Learned estimates of DFT results for possibly hypothetical materials

We ran ML-r2SCAN+rVV10 on LuPO$_4$ (110) grown on CoAl (100), lattice match 3 (remark: this method failed a lab check) and found that its W$_{sep}$ is 1.68 J m-2.

We ran ML-r2SCAN+rVV10 on Ta$_5$B$_6$ (010) grown on Pd$_3$P$_2$S$_8$ (0001) (remark: this method failed a lab check) and found that its W$_{sep}$ is 1.79 J m-2.